Estimates for ideal, clean interfaces

YPt$_{2}$ (111) grown on TaIr$_{3}$ (111) / estimated r2SCAN+rVV10 / work per unit area to separate the interface into two free surfaces 4.29 J/m2
TiSe$_{2}$ (0001) grown on Ba$_{2}$Nb$_{5}$O$_{9}$ (001) / estimated r2SCAN+rVV10 / work per unit area to separate the interface into two free surfaces 1.3 J/m2
TiRu (100) grown on BaCu$_{2}$S$_{2}$ (001) / estimated r2SCAN+rVV10 (remark: this method failed a lab check: work of separation) / work per unit area to separate the interface into two free surfaces 3.23 J/m2
SmRh (100) grown on PbCl$_{2}$ (100) / estimated r2SCAN+rVV10 (remark: this method failed a lab check: work of separation) / work per unit area to separate the interface into two free surfaces 1.81 J/m2